A fitted model's guesses for possibly hypothetical materials (not first-principles results):

1. monoclinic Ge<sub>10</sub>H<sub>14</sub>N<sub>3</sub>O<sub>2</sub>P (space group Cc, No. 9): ML-r2SCAN+rVV10 shifted to the HSE06 gap absorption coefficient at 589 nm from direct transitions 0 per μm
2. orthorhombic ErS<sub>3</sub>Y (space group Pnma, No. 62): ML-r2SCAN shifted to the HSE06 gap absorption coefficient at 589 nm from direct transitions 0 per μm
3. rhombohedral Mo<sub>31</sub>O<sub>48</sub>V (space group R3, No. 146): ML-r2SCAN+U shifted to the HSE06 gap absorption coefficient at 589 nm from direct transitions 1 per μm
4. triclinic Mn<sub>4</sub>P<sub>2</sub>PdSe<sub>8</sub> (space group P-1, No. 2): ML-r2SCAN shifted to the HSE06 gap absorption coefficient at 589 nm from direct transitions 14 per μm
5. triclinic Ca<sub>2</sub>P<sub>4</sub>SiSn (space group P1, No. 1): ML-r2SCAN shifted to the HSE06 gap absorption coefficient at 589 nm from direct transitions 0 per μm
6. orthorhombic Hf<sub>2</sub>O<sub>5</sub>Sr (space group Immm, No. 71): ML-r2SCAN shifted to the HSE06 gap absorption coefficient at 589 nm from direct transitions 0 per μm
7. PbSi2O6 (space group P-31m): ML-r2SCAN shifted to the HSE06 gap absorption coefficient at 589 nm from direct transitions 0 per μm
8. tetragonal F<sub>2</sub>ScSe<sub>2</sub>Y (space group P4mm, No. 99): ML-r2SCAN shifted to the HSE06 gap absorption coefficient at 589 nm from direct transitions 0 per μm
9. trigonal MgO<sub>3</sub>Zr (space group P3, No. 143): ML-r2SCAN shifted to the HSE06 gap absorption coefficient at 589 nm from direct transitions 0 per μm
10. tetragonal Cl<sub>2</sub>O<sub>3</sub>Si<sub>2</sub> (space group I-42d, No. 122): ML-r2SCAN+rVV10 shifted to the HSE06 gap absorption coefficient at 589 nm from direct transitions 0 per μm
11. triclinic C<sub>16</sub>H<sub>11</sub>MnN<sub>4</sub>O<sub>3</sub> (space group P-1, No. 2): ML-r2SCAN+rVV10 shifted to the HSE06 gap absorption coefficient at 589 nm from direct transitions 0 per μm
12. monoclinic C<sub>5</sub>H<sub>5</sub>PdBrN<sub>3</sub>O<sub>2</sub> (space group P2<sub>1</sub>/c, No. 14): ML-r2SCAN+rVV10 shifted to the HSE06 gap absorption coefficient at 589 nm from direct transitions 0 per μm